HfPd6Pt5 (Cmmm, #65) by ML-r²SCAN => highest plasma frequency ω_p in any direction 4.7 eV
Ca2Y4P6Pt3 (I-4m2, #119) by ML-r²SCAN => highest plasma frequency ω_p in any direction 3.2 eV